A machine-learned model estimated all of the following values to approximate the stated functional; they are not calculations or measurements. Some random noise has been added.

ML-predicted r2SCAN predicts the relaxed adhesion energy (work per area to split the interface, minimized over which surface keeps the impurity) for La(111) bonded to Ti-ended aluminium diboride-type TiB2(0001) with 1.50 ML of C in between (remark: not checked against measurements) to be about 3.80 J/m².
At the ML-predicted HSE06 level, the neutral complex binding energy for Ni substituting for Ge and substitutional Nb on the Ge site on neighbouring sites in SiGe is 1.35 eV.
The ML-predicted HSE06 number for the pair binding strength (energy by which the neutral pair lies below its separate neutral constituents) of the first-neighbour pair formed by a substitutional Be atom and one Pd atom in an interstitial position in Ge (Fd-3m) is about 1.2 eV.
As for amorphous In0.8Nb0.2O1.7 on Si(001) with substitutional Bi at the interface (remark: an idealized interface; a learned potential made the glass), the segregation energy per dopant atom with ML-predicted r2SCAN comes out at -1.2 eV.
ML-predicted HSE06 predicts the binding energy (cost of moving the two defects far apart, all species neutral) for rhombohedral LaAlO3 containing one Ag atom in an interstitial position and one As atom in place of a host O atom as nearest neighbours to be 3.9 eV.
For the Al3Sc(111)/VSi-ended A15-type V3Si(001) boundary decorated with Cl at a coverage of 1/2 ML (remark: this method has passed no lab check, and failed one on pairs that react), we find the ML-predicted r2SCAN+rVV10 relaxed work of separation (impurity left on the energetically preferred surface) to be 0.7 J/m².
